Surrogate-model predictions

According to ML-predicted HSE, Ga-site Hf next to interstitial N in beta-Ga$_2$O$_3$ [#12] has a binding energy (positive if they attract) (Hf_Ga(+1) + N_i(-1) → Hf_Ga–N_i(0)) of 1.04 eV.
At the ML-predicted HSE level, N on O's site next to interstitial Mn in monoclinic HfO2 [P21/c] shows a binding energy (positive if they attract) (N_O(+2) + Mn_i(+4) → N_O–Mn_i(+6)) of -0.8 eV.
According to ML-predicted HSE, interstitial Cu next to interstitial Li in alpha-quartz SiO$_2$ has a binding energy (positive if they attract) (between neutral defects) of 4.14 eV.
At the ML-HSE level, Zr-site Lu next to Hf-site Si in hafnium zirconium oxide HfZrO$_4$ [#7] (an ordered alloy) shows a binding energy (positive if they attract) (Lu_Zr(-1) + Si_Hf(0) → Lu_Zr–Si_Hf(-1)) of 0.31 eV.
At the ML-predicted HSE level, Re on Zr's site next to Ta on Zr's site in monoclinic ZrO2 [P21/c] shows a binding energy (positive if they attract) (Fermi level at the host's own trapped hole's level) of -0.34 eV.
According to estimated HSE, N-site I next to interstitial Mn in 2H-AlN has a binding energy (positive if they attract) (I_N(0) + Mn_i(0) → I_N–Mn_i(0)) of 0.55 eV.
At the estimated HSE level, Mo-site Al next to interstitial Cl in molybdenite (MoS$_2$) [#194] shows a binding energy (positive if they attract) (Fermi level at the valence band's top) of 1.26 eV.
At the ML-predicted HSE level, B on a lattice site next to Ga on a lattice site in diamond cubic Si [#227] shows a binding energy (positive if they attract) (B_Si(-1) + Ga_Si(-1) + h⁺ → B_Si–Ga_Si(-1)) of -0.02 eV.